Estimates from a network trained on simulations for possibly hypothetical materials

Formula & Space group & System & Theory & Remark & Result \\
\hline
Hf3NiIr2SiAl2 & Amm2 & - & ML-r2SCAN & - & rigidity modulus 90 GPa \\
crystalline HfZrN$_2$/amorphous zirconia gate stack & - & - & ML-r2SCAN & a learned potential made the glass; this method failed a lab check & effective work function 3.6 eV \\
Fe$_2$ScSnO$_6$ & P1, triclinic & Sc_Fe + Fe_Sc antisite pair, charge: 0 & ML-r2SCAN+U & - & formation energy of a close antisite pair -0.2 eV \\
Pt$_3$V/amorphous hafnium oxide gate stack & - & - & ML-r2SCAN & a learned potential made the glass; this method failed a lab check & effective work function 4.7 eV \\
Ba2BeBiAs & P21/m & - & ML-r2SCAN and r2SCAN+rVV10 & - & electronic contribution to the dielectric constant 10 \\
Co$_5$MnB$_2$ & I4/mcm, tetragonal & B_Mn + Mn_B antisite pair, charge: 0 & ML-r2SCAN & - & formation energy of a close antisite pair 1.9 eV \\
HfGeTe$_4$(010)/HfPdSn(110) junction & - & - & ML-r2SCAN+rVV10 with HSE06 band edges & - & ΔE$_v$ (HfGeTe$_4$ relative to HfPdSn) 0.0 eV \\
β-Ba$_2$TiO$_4$ & - & $\mathrm{H_{i}}$ defect & an ML model of the study of a defect (r2SCAN, against HSE06's band edges, with one trapped carrier's self-interaction removed) & further charges may be stable & defect formation energy at mid-gap under the most favorable growth conditions 0.7 eV \\
calcium oxide (100) covered by strontium bromide (100) & - & - & ML-r2SCAN+rVV10 & this method failed a lab check & work of separation (WoS) 0.3 J/m² \\
iridium(111) on a rhombohedral trifluoride-type aluminum fluoride (10$\bar{1}$0) substrate & - & - & ML-r2SCAN+rVV10 & this method failed a lab check & interfacial cleavage energy 0.2 J/m² \\
junction between lanthanum scandate and strontium stannate on Sr$_{0.5}$Pb$_{0.5}$Hf$_{0.5}$Sn$_{0.5}$O$_3$(001) & - & - & an ML model of a dielectric-dependent hybrid + spin-orbit coupling & this method failed a lab check & ΔE$_c$ (SrSnO$_3$ relative to LaScO$_3$) -2.7 eV \\
Nb$_2$Se(100) covered by zinc fluoride (101) & - & - & ML-r2SCAN+rVV10 & this method failed a lab check & work of separation (WoS) 1.2 J/m² \\
SrAl$_3$Ge$_2$ & Imma, orthorhombic & - & ML-HSE06 & - & predicted bandgap energy 0.0 eV \\
Ti$_5$VZn$_3$P$_9$O$_{36}$ & P2$_1$/c, monoclinic & - & ML-r2SCAN+U & - & ΔH$_f$ -2.7 eV atom⁻¹ \\
ZnSn(BO$_3$)$_2$ & R$\bar{3}$, rhombohedral & $\mathrm{Ce_{Zn}}$ defect, in the growth that favours it most & ML-r2SCAN with HSE06 band edges & further charges may be stable & formation energy ΔE$_f$ with the Fermi level at the center of the bandgap 0.7 eV \\
Rb3K2TlI6 & C2/m & - & ML-r2SCAN+rVV10 & - & rigidity modulus 6 GPa \\